Approximate values: calculated results with some random noise added.

The hole barrier obtained with approximate r2SCAN with HSE06 band edges for an Y2C/InP(001) Schottky junction (remark: this method failed its lab check) is about 1.18 eV.
Next is diffusion of titanium-site copper via titanium vacancies in hcp Ti, where approximate DFT-r2SCAN puts the migration barrier (within the (0 0 1) plane) at 0.76 eV.
If approximate r2SCAN with hybrid band edges is used for an a-Ta0.7Si0.3O2.35/InGaAs2 gate stack (remark: a learned potential made the glass; this method failed its lab check), the resulting electron barrier is about 2.57 eV.
The table lists the approximate DFT-r2SCAN energy relative to the main interface site (in place of Si, in the sixth atomic layer of Si) for substitutional Ga on Ge or Si sites at the Si0.5Ge0.5/Si(111) interface (1.95 × 10¹⁴ atoms per square centimeter) (remark: the alloy is an ordered stand-in) as about 0.23 eV.
The approximate r2SCAN+rVV10 number for the unrelaxed work of separation of a Cu3Au(111) contact to 1L-PdS2 is about 1.03 J/m².
This section concerns a vacancy of As next to a vacancy of B in cubic BAs (F-43m) (remark: v_As–v_B can rearrange into a lower defect; v_As(0) can rearrange into a lower defect), whose binding energy (positive if they attract) (between neutral defects) in approximate DFT-HSE06 is 2.55 eV.
What does approximate r2SCAN (VASP, on a learned potential's structure, cutoff ev: 450, mesh ang: 32, semicore: True) give for the segregation energy per defect of a Σ3(111) molybdenum grain boundary with oxygen segregated to interstitial site 1? -2.51 eV.
Approximate DFT-HSE06 predicts the migration barrier (within the (0 0 1) plane) for migration of the chromium interstitial in ordered zinc-blende In0.5Ga0.5As (charge state +1, unpaired electrons: 5) to be about 0.49 eV.
When the sodium–nitrogen complex (Na_i–N_O) in alpha-quartz SiO2 (P3221) (remark: the host may rearrange around N_O–Na_i(-2); some electrons of N_O–Na_i(-2) may be the host's own) is treated with approximate DFT-HSE06, the transition level below conduction band (0/-2) is about 0.14 eV.
The approximate DFT-r2SCAN prediction for the segregation energy per defect of a Σ11(113) Ir GB with H inserted interstitially at position 1 is -0.02 eV.
With exchange and correlation described by approximate DFT-r2SCAN, the lowest energy found relative to the nearest pair (charge +2, 4.11 Å apart) for the tin–fluorine complex (Sn_In–F_O) in bixbyite In2O3 is -0.29 eV.
Using approximate DFT-r2SCAN, we find that the binding energy (positive if they attract) (Ga_Al(-2) + Ti_Al(-1) → Ga_Al–Ti_Al(-3)) for the titanium–gallium complex (Ti_Al–Ga_Al) in α-Al2O3 (remark: some electrons of Ga_Al(-2) may be the host's own) is about -0.5 eV.
